Predictions of a model fitted to DFT for materials that may not exist (not simulated directly)

When O(N) in P3N5 (triphosphorus pentanitride) (space group C2/c) is calculated with ML-r2SCAN with HSE06 band edges (remark: further charges may be stable), the charge-state transition level (+/0) referenced to the VBM is 2.93 eV.